| compound | functional | remark | result |
|---|---|---|---|
| junction between In0.375Al0.4375Ga0.1875As0.3125Sb0.6875 and In0.625Al0.375As grown on InAs0.375P0.625(001) | ML-HSE06+SOC | this method failed a lab check | conduction band offset Ec(In0.625Al0.375As) − Ec(In0.375Al0.4375Ga0.1875As0.3125Sb0.6875) -0.52 eV |
| junction between Zn0.5Cd0.5Se and In0.375Al0.3125Ga0.3125As grown on Zn0.75Cd0.25Se(001) | ML-HSE06+SOC | this method failed a lab check | conduction band offset Ec(In0.375Al0.3125Ga0.3125As) − Ec(Zn0.5Cd0.5Se) 0.24 eV |
| Al0.375Ga0.625As0.8125Sb0.1875/In0.0625Al0.9375P on GaAs(110) | ML-HSE06+SOC | this method failed a lab check | conduction band offset Ec(In0.0625Al0.9375P) − Ec(Al0.375Ga0.625As0.8125Sb0.1875) -0.38 eV |
| junction between In0.4375Ga0.5625As and Al0.1875Ga0.8125As0.3125P0.6875 grown on In0.8125Al0.1875As(001) | ML-HSE06+SOC | this method failed a lab check | conduction band offset Ec(Al0.1875Ga0.8125As0.3125P0.6875) − Ec(In0.4375Ga0.5625As) 0.43 eV |
| junction between In0.25Al0.0625Ga0.6875Sb and Zn0.125Mg0.875Se grown on InP(110) | ML-HSE06+SOC | this method failed a lab check | conduction band offset Ec(Zn0.125Mg0.875Se) − Ec(In0.25Al0.0625Ga0.6875Sb) 0.25 eV |
| In0.0625Ga0.9375As0.5625Sb0.4375/Al0.4375Ga0.5625As0.75Sb0.25 on InP(001) | ML-HSE06+SOC | this method failed a lab check | conduction band offset Ec(Al0.4375Ga0.5625As0.75Sb0.25) − Ec(In0.0625Ga0.9375As0.5625Sb0.4375) 0.32 eV |
| junction between In0.375Al0.5625Ga0.0625P and In0.375Al0.625P grown on InP(110) | ML-HSE06+SOC | this method failed a lab check | conduction band offset Ec(In0.375Al0.625P) − Ec(In0.375Al0.5625Ga0.0625P) 0.01 eV |
| junction between In0.625Al0.375As0.6875Sb0.3125 and Al0.375Ga0.625As grown on GaSb(001) | ML-HSE06+SOC | this method failed a lab check | conduction band offset Ec(Al0.375Ga0.625As) − Ec(In0.625Al0.375As0.6875Sb0.3125) -0.04 eV |
| junction between AlAs0.5625Sb0.4375 and In0.25Al0.75As grown on AlAs0.875P0.125(001) | ML-HSE06+SOC | this method failed a lab check | conduction band offset Ec(In0.25Al0.75As) − Ec(AlAs0.5625Sb0.4375) 0.13 eV |
| junction between Si and ZnS0.25Se0.75 grown on Si0.5Ge0.5(001) | ML-HSE06+SOC | this method failed a lab check | conduction band offset Ec(ZnS0.25Se0.75) − Ec(Si) 0.52 eV |
| junction between Al0.625Ga0.375As and Zn0.3125Mg0.6875S0.875Te0.125 grown on In0.0625Al0.9375As(001) | ML-HSE06+SOC | this method failed a lab check | conduction band offset Ec(Zn0.3125Mg0.6875S0.875Te0.125) − Ec(Al0.625Ga0.375As) -0.08 eV |
| junction between Ge and In0.4375Al0.5625As0.1875P0.8125 grown on Si0.25Ge0.75(001) | ML-HSE06+SOC | this method failed a lab check | conduction band offset Ec(In0.4375Al0.5625As0.1875P0.8125) − Ec(Ge) 0.03 eV |
| junction between Si0.75Ge0.125Sn0.125 and Ge grown on Si0.65625Ge0.34375(001) | ML-HSE06+SOC | this method failed a lab check | conduction band offset Ec(Ge) − Ec(Si0.75Ge0.125Sn0.125) 0.36 eV |
| junction between Si0.75Ge0.25 and Si0.8125Ge0.1875 grown on Si0.25Ge0.75(001) | ML-HSE06+SOC | this method failed a lab check | conduction band offset Ec(Si0.8125Ge0.1875) − Ec(Si0.75Ge0.25) -0.05 eV |
| junction between In0.1875Al0.125Ga0.6875As and In0.6875Ga0.3125As0.5P0.5 grown on In0.25Ga0.75As(001) | ML-HSE06+SOC | this method failed a lab check | conduction band offset Ec(In0.6875Ga0.3125As0.5P0.5) − Ec(In0.1875Al0.125Ga0.6875As) -0.15 eV |
| junction between Al0.125Ga0.875P and GaAs grown on GaAs0.6P0.4(001) | ML-HSE06+SOC | this method failed a lab check | conduction band offset Ec(GaAs) − Ec(Al0.125Ga0.875P) 0.04 eV |